These calculated values have been blurred a little, so none is exact

## 4H-SiC, nearest-neighbor pair of a N_i interstitial and an extra, interstitial H atom
approximate HSE06 results
remark: N_i can rearrange into a lower defect
neutral complex dissociation energy: 3.81 eV

## wurtzite AlN (space group P63mc), Y_Al-Y_Al complex
approximate HSE06 results
binding energy of the -1 complex: -0.55 eV

## WSe2 (space group P63/mmc), Ag migration by the interstitial mechanism, bulk 2H, charge +1
approximate HSE06 results
activation energy for migration (within the (0 0 1) plane): 0.73 eV

## α-quartz SiO2 (space group P3221), Ge_Si-Sn_Si complex
approximate HSE06 results
(0/-1) level measured from the valence band maximum: 5.95 eV